Task: estimate the ML-DFT-r2SCAN result for Y3Zn3Ni8 (Fm-3m).
Answer: E_form -0.35 eV per atom

Q: What does ML-r2SCAN+rVV10 with HSE06 band edges give for PtTe2 monolayer in contact with ZrSiSe (remark: this method failed a lab check)?
A: The n-type Schottky barrier is 0.92 eV.

Q: What does ML-DFT-r2SCAN give for the (131) surface of NiCo2Si3 (Cmmm)?
A: The work function φ is 4.87 eV.

Task: estimate the ML-r2SCAN with HSE06 band edges result for an interstitial H atom in tetragonal Cu2VNa2PO8 (#139) (in the growth regime where the defect forms most readily) (remark: further charges may be stable).
Answer: defect formation energy at mid-gap 0.33 eV

Task: estimate the ML-r2SCAN+rVV10 result for Ba3Ac6Mg2Zn4Te18 (I-42d).
Answer: bulk modulus B_0 41.3 GPa

Q: What does ML-DFT-r2SCAN give for amorphous Si51Sr29Zr14Al6 oxide (remark: a learned potential made the glass)?
A: The static dielectric constant is 9.0.

Task: estimate the ML-r2SCAN+rVV10 result for BaCaPdAl (R3m).
Answer: E_form -0.46 eV per atom

Task: estimate the ML-r2SCAN+rVV10 result for GaTi4VO12 (Pmma).
Answer: E_form -3.01 eV per atom

Task: estimate the ML-DFT-r2SCAN result for tetragonal CuTm2Ge2 (#127).
Answer: E_form -0.76 eV per atom

Task: estimate the ML-DFT-r2SCAN result for Al3OsPt2Au9 (P-43m).
Answer: bulk modulus B_0 174 GPa

Task: estimate the ML-HSE06 + spin-orbit coupling result for MgS0.3125Te0.6875/In0.9375Ga0.0625As (substrate: InAs(001)) (remark: this method failed a lab check).
Answer: valence band offset E_v(first layer) − E_v(second layer) -0.74 eV

Q: What does ML-r2SCAN+rVV10 give for bilayer KRe2O4Cl7 (remark: this method failed a lab check)?
A: The work of adhesion is 0.224 J m⁻².

Q: What does ML-r2SCAN with HSE06 band edges give for Au vacancy in CuAuIn2S4 (Fmm2) (in the growth that favours it most) (remark: further charges may be stable)?
A: The defect formation energy at mid-gap is 0.33 eV.

Task: estimate the ML-r2SCAN+U result for orthorhombic yttrium chromite (at 300 kelvin).
Answer: lattice thermal conductivity κ_pure of isotopically pure material 9.7 W/(m K)

Task: estimate the ML-DFT-r2SCAN result for cubic WIrCoMg (#216).
Answer: E_form -0.11 eV per atom

Q: What does ML-DFT-r2SCAN give for the Mg–Ti antisite pair in orthorhombic Ti2Mg3O7 (#42) (charge: 0)?
A: The formation energy of a close antisite pair is 0.52 eV.